According to ML-r2SCAN+rVV10 with HSE06 band edges, a Cl(S) center in ZrS3 (zirconium trisulphide) (space group P21/m, No. 11) (remark: further charges may be stable) has a (+1/0) defect level above the top of the valence band of 1.89 eV.

According to ML-HSE06, a H(i) center in SnTe (stannous telluride) (space group Fm-3m, No. 225) (remark: further charges may be stable) has a (+1/0) defect level above the top of the valence band of 0.21 eV.

At the ML-r2SCAN+rVV10 with HSE06 band edges level, a F(S) center in S (elemental sulfur) (space group P41, No. 76) (remark: further charges may be stable) shows a (+1/0) defect level above the top of the valence band of 0.46 eV.

At the ML-r2SCAN+rVV10 with HSE06 band edges level, a S(Mg) center in Mg3ZnS4 (space group I-42m, No. 121) (remark: further charges may be stable) shows a (+1/0) defect level above the top of the valence band of 1.05 eV.

According to ML-HSE06, Al on Zn's site in ZnGa2Te4 (space group I-4) (remark: further charges may be stable) has a (+1/0) defect level above the top of the valence band of 1.80 eV.

At the ML-r2SCAN with HSE06 band edges level, a La(Ba) center in Ba2SrWO6 (space group C2/m, No. 12) (remark: further charges may be stable) shows a (+1/0) defect level above the top of the valence band of 3.81 eV.

According to ML-HSE06, a W(Ta) center in ScTaO4 (scandium orthotantalate) (space group P2/c, No. 13) (remark: further charges may be stable) has a (+1/0) defect level above the top of the valence band of 4.01 eV.

According to ML-HSE06, Cr on Si's site in SiC (space group P63mc) (remark: further charges may be stable) has a (+1/0) defect level above the top of the valence band of 0.11 eV.

According to ML-r2SCAN with HSE06 band edges, a Mo(Hf) center in La2HfNb2SnO12 (space group Pc, No. 7) (remark: further charges may be stable) has a (+1/0) defect level above the top of the valence band of 3.23 eV.

At the ML-r2SCAN with HSE06 band edges level, a V(F) center in Ca(BF4)2 (calcium tetrafluoroborate) (space group C2/m, No. 12) (remark: further charges may be stable) shows a (+1/0) defect level above the top of the valence band of 7.07 eV.

According to ML-r2SCAN with HSE06 band edges, an Al(Mg) center in MgSiP2 (magnesium silicon diphosphide) (space group Pna21, No. 33) (remark: further charges may be stable) has a (+1/0) defect level above the top of the valence band of 2.36 eV.

At the ML-HSE06 level, a V(I) center in Sr8B5Sb10I (space group Pmn21, No. 31) (remark: further charges may be stable) shows a (+1/0) defect level above the top of the valence band of 0.89 eV.

At the ML-DD-RSH-CAM level, a Ge(i) center in Fe2GeS4 (iron thiogermanate) (space group I-4, No. 82) (remark: further charges may be stable) shows a (+1/0) defect level above the top of the valence band of 1.68 eV.

According to ML-HSE06, an In(Zn) center in Be2Zn4In3Ag3S12 (space group P-1, No. 2) (remark: further charges may be stable) has a (+1/0) defect level above the top of the valence band of 2.38 eV.

At the ML-HSE06 level, a V(S) center in TcO(SO4) (space group C2/c, No. 15) (remark: further charges may be stable) shows a (+1/0) defect level above the top of the valence band of 0.73 eV.

At the ML-HSE06 level, interstitial Ti in BaTiN2 (space group P4/nmm) (remark: further charges may be stable) shows a (+1/0) defect level above the top of the valence band of 1.89 eV.